Q: What does ML-r2SCAN+rVV10 give for P-4m2 AlInP2(100) [zincblende (110)] on Cmc21 BaMgF4(010) (remark: this method failed a lab check)?
A: The ideal work of separation is 0.80 J/m².

Q: What does ML-r2SCAN+rVV10 give for Si3Ge(210) [diamond structure (310)] on a body-centered cubic W(110) substrate (remark: this method failed a lab check)?
A: The ideal work of separation is 3.88 J/m².